Machine-learning estimates (not simulated directly):

[ML-BEEF-vdW, on RPBE's structures] Fe3Ge8 (C2/c), (11-1) surface: ΔE_ads of H* (DFT, BEEF-vdW) = 0.00 eV
[ML-r²SCAN+rVV10] Ca5YTe6 (No. 12): modulus of rigidity = 29.1 GPa
[ML-r²SCAN+U] SiV2S7 (No. 148): ε_inf = 12.8
[ML-r2SCAN] Ca5Ge2As (Cmm2): plasma energy = 0.89 eV
[ML-r2SCAN] Cs4Cu4Ag2S5 (No. 157): conduction-band effective mass = 0.65 m_e
[ML-r2SCAN] C2H7N3O3 (No. 33): average linear thermal expansion coefficient at 300 K = 23.9 ppm/°C
[ML-r2SCAN] stack with a mixed oxide of actinium (75%) and radium (25%) between amorphous SiO2 and amorphous HfO2 (remark: a learned potential made the glass; this method failed a lab check; the HfO2 is largely crystalline): ΔVth = -0.740 V
[ML-r²SCAN+D3] a-Ga14Ge35Sb10Te9S32 (at.%) (remark: a learned potential made the glass): formation energy per atom (ΔEf) = -0.19 eV/atom
[ML-r²SCAN+rVV10 with HSE06 band edges] Mo(111)/1L-MoSe2 (remark: this method failed a lab check): electron injection barrier = 0.74 eV
[ML-r2SCAN] CoRhP (No. 129), neutral P-site vacancy, P-rich regime: formation energy E_f = 3.83 eV
[ML-HSE06] RuAs (ruthenium arsenide) (No. 198), Ru-site vacancy (remark: further charges may be stable): (0/-1) level relative to the valence band maximum = 0.07 eV
[ML-HSE06] Na2ZnTe2 (No. 139): predicted band-gap energy = 1.84 eV